Estimates for ideal, clean interfaces

formula; method; remark; ideal work of separation [J/m²]
Pbcn V2C(111) on Pnma BiF3(010); surrogate r2SCAN+rVV10; this method failed a lab check: work of separation; 1.8
ScRh3(111) deposited on SnO2(101); surrogate r2SCAN+rVV10; this method failed a lab check: work of separation; 2.8
TaC(100) deposited on Nb(100); surrogate r2SCAN+rVV10; -; 5.1
Ru5Si3(100) deposited on BiTi8O7(010); surrogate r2SCAN+rVV10; -; 3.2
Fd-3m ZrMo2(110) on Pnma Ca2GeO4(010); surrogate r2SCAN+rVV10; this method failed a lab check: work of separation; 1.8
Bi4Se3(0001) deposited on AuZn(111); surrogate r2SCAN+rVV10; -; 1
CuAl2(110) deposited on trigonal GeO2(10-11); surrogate r2SCAN+rVV10; this method failed a lab check: work of separation; 2.1
Nb(110) on Nb-ended NbB2(0001) (aluminium diboride structure); surrogate r2SCAN+rVV10; this method has passed no lab check, and failed one on pairs that react; 5.2
Ga(111) deposited on V3Sn(111); surrogate r2SCAN+rVV10; -; 3.6
AlN(10-10) deposited on RbHoO2(0001); surrogate r2SCAN+rVV10; -; 0.4
Pm-3m SrHg(100) on P21/c TaON(111); surrogate r2SCAN+rVV10; this method failed a lab check: work of separation; 1.7
Pm-3m NdZn(100) on Fd-3m Ca2Nb2O7(110); surrogate r2SCAN+rVV10; this method failed a lab check: work of separation; 1.7
AuSn(0001) deposited on AlSb(111)B; surrogate r2SCAN+rVV10; this method failed a lab check: work of separation; 1.8
Pd(001)/TaN-terminated Ta2N(−12−11); surrogate r2SCAN+rVV10; this method has passed no lab check, and failed one on pairs that react; 4.6
Ni(001)/Al-terminated Ti2AlN(0001); surrogate r2SCAN+rVV10; this method has passed no lab check, and failed one on pairs that react; 4.8
RuO2(100) deposited on Nb5Si3(110); surrogate r2SCAN+rVV10; -; 4.7
CuMnAs(100) deposited on CaMg2As2(0001); surrogate r2SCAN+rVV10; this method failed a lab check: work of separation; 1.2
Ti(0001)/B-terminated MoB2(0001); surrogate r2SCAN+rVV10; this method has passed no lab check, and failed one on pairs that react; 7.6
β-Co(111) deposited on SrMg2Bi2(10-11); surrogate r2SCAN+rVV10; this method failed a lab check: work of separation; 1.5
TiW(110) [bcc (110)] deposited on CrSi2(10-10); surrogate r2SCAN+rVV10; this method failed a lab check: work of separation; 4.7
MoP(10-10) deposited on BaCeO3(010); surrogate r2SCAN+rVV10; this method failed a lab check: work of separation; 1.6
PdCu3(100) deposited on VNi3(001); surrogate r2SCAN+rVV10; -; 5
Ta2N(0001) deposited on Sr3P2O8(0001); surrogate r2SCAN+rVV10; this method failed a lab check: work of separation; 0.9
Ti5Al2C3(0001) deposited on TlCl(110); surrogate r2SCAN+rVV10; this method failed a lab check: work of separation; 1.9
Cu(100) deposited on CdF2(111); surrogate r2SCAN+rVV10; this method failed a lab check: work of separation; 0.8
Pb(111) on LaScO3(010) (orthorhombic perovskite structure); surrogate r2SCAN+rVV10; this method failed a lab check: a work of adhesion's change between two substrates; 1
TaO2(100) deposited on Ba2CaWO6(101); surrogate r2SCAN+rVV10; this method failed a lab check: work of separation; 1.6
Co(0001)/PdSi(111); surrogate r2SCAN+rVV10; this method has passed no lab check, and failed one on pairs that react; 3.4
Na(110)/ZrC(001); surrogate r2SCAN+rVV10; this method has passed no lab check, and failed one on pairs that react; 0.9
Fm-3m DyH2(111) on Pnma Sr2Ge(001); surrogate r2SCAN+rVV10; this method failed a lab check: work of separation; 0.8
RbHoO2(0001) deposited on LuVO4(100); surrogate r2SCAN+rVV10; -; 0.4
Hf(10-11) deposited on SrBi2O4(100); surrogate r2SCAN+rVV10; this method failed a lab check: work of separation; 2